# Approximate values from a learned model for real and hypothetical materials (not first-principles results)

formula, symmetry, method, product of resistivity and mean free path [×10⁻¹⁶ Ω m²]
TaCo₆In₆, "Immm, no. 71", ML-r²SCAN, 29.1